Estimates, from a fitted model

compound | ML-estimated elastic constant C11 [gigapascals]
HfMg2Ge2, 148
Ca3Bi2Hf3O12, 213
Li3Mn3RhF12, 113
Ta2HgBr11, 15.9
K3EuBr3Cl2, 37.4
Zn3Pt2Br6O22, 83
ordered Cs0.5Rb0.5Cl [Fm-3m, cubic], 35.6
Ga2Hg3O6, 156
Ta3Ge, 329
Fe0.81Cu0.19Y2O4, 225
NaBaCl3, 49.2
KBaCl3, 44.4
YMgO3, 264
ScN7, 51
Ni0.98Mn0.02O2H2, 157
YCuIn5 [P4/mmm, tetragonal], 107
Se0.99S0.01, 18.7
Li2SiGe3O9, 148
Hf0.04V0.96C0.876, 539
CeSn2Os2, 189
La0.4Lu0.6As, 158
Cu3CoNb2O9, 209
Li0.98La0.02, 13.6
Ti0.75Zr0.25B1.97, 627